Machine-learning estimates, not calculations

compound  method  remark  work of separation [J m-2]
film of tetragonal MoSi2 (101) on monoclinic CuAl (10-1)  ML-estimated r2SCAN+rVV10  -  3
film of trigonal Ta2N (11-2-1) on cubic CsBr (110)  ML-estimated r2SCAN+rVV10  this method failed a lab check: work of separation  0.5
film of cubic InTe (100) on tetragonal Zr2Ni (110)  ML-estimated r2SCAN+rVV10  -  2.46
film of cubic RuS2 (100) on orthorhombic SiS2 (010)  ML-estimated r2SCAN+rVV10  -  0.76
film of cubic HoTl (110) on rhombohedral KNdS2 (10-14)  ML-estimated r2SCAN+rVV10  this method failed a lab check: work of separation  0.88
Zn (0001) on top of TiSi-terminated Ti5Si3 (10−11) (Mn5Si3 type)  ML-estimated r2SCAN+rVV10  this method has passed no lab check, and failed one on pairs that react  2.43
Fd-3m YNi2(111) on Fm-3m Na2Te(111)  ML-estimated r2SCAN+rVV10  this method failed a lab check: work of separation  1.25
film of hexagonal Zr2InN (0001) on cubic PrB6 (111)  ML-estimated r2SCAN+rVV10  -  3.55
film of cubic CoSi (110) on monoclinic HfSe3 (001)  ML-estimated r2SCAN+rVV10  this method failed a lab check: work of separation  0.72
film of tetragonal RuO2 (100) on cubic Pt (100)  ML-estimated r2SCAN+rVV10  -  2.1
Pm-3m TiRe(100) on Pnma LaYO3(100)  ML-estimated r2SCAN+rVV10  this method failed a lab check: work of separation  1.97
P63/mmc Ti2AlC(0001) on F-43m BeTe(111)A  ML-estimated r2SCAN+rVV10  this method failed a lab check: work of separation  2.62